Surrogate-model predictions

crystal, method, remark, mass density [g/cm3]
a-Se₀.₄Ag₀.₃₆Si₀.₂₄, ML-r2SCAN+rVV10, a learned potential made the glass, 5.7
a-Mg₀.₆₅Ca₀.₂₂B₀.₁₃O₁.₀₆, ML-r2SCAN+rVV10, a learned potential made the glass, 2.9
a-Pb₀.₇₇Ga₀.₂₃O₁.₁₁, ML-r2SCAN+rVV10, a learned potential made the glass, 7.6
a-Se₀.₆Te₀.₂₉As₀.₁₁, ML-r2SCAN+rVV10, a learned potential made the glass, 4.8
a-La₀.₅₁Hf₀.₃Te₀.₁₉O₁.₇₅, ML-r2SCAN+rVV10, a learned potential made the glass, 6.8
amorphous Fe64B24Hf12, ML-r2SCAN, a learned potential made the glass, 8.8
a-Sc₀.₄₈Hf₀.₄₄Ti₀.₀₈O₁.₇₆, ML-r2SCAN+rVV10, a learned potential made the glass, 6.6
a-As₀.₃₉Ta₀.₃₉Ge₀.₂₂, ML-r2SCAN+rVV10, a learned potential made the glass, 9.9